## TaFeRh2 in P4/mmm, neutral Fe vacancy, Fe-rich
ML-r2SCAN results
defect formation enthalpy ΔH$_f$: 1.83 eV